crystal, symmetry, theory, elastic constant C44 [GPa]
Sn3In, "I4/mmm, no. 139", ML-r2SCAN, 8.3
ZnScLa3Sb5, "Cmmm, no. 65", ML-r2SCAN, 26.0
Pt3Ti2Mg, "Cmmm, no. 65", ML-r2SCAN, 86.9
NaZnSiO3(OH), P212121, ML-r2SCAN, 32.9
ZnScCaO6, "P-31c, no. 163", ML-r2SCAN, 37.8
ordered MgAl0.75Ga0.25Ag, "C2/m, no. 12", ML-r2SCAN, 29.4
Bi3SbTe3, "P21/m, no. 11", ML-r2SCAN+rVV10, 17.9
VO6Ge, "P4/mmm, no. 123", ML-r2SCAN, 22.8
MnMg2B3S8, "R-3m, no. 166", ML-r2SCAN, 17.5
TaNiIrGa, I-4m2, ML-r2SCAN, 99.8
SnMoP2, "Pmn21, no. 31", ML-r2SCAN, 58.5
Al4CuRhSc2, "C2/m, no. 12", ML-r2SCAN, 68.2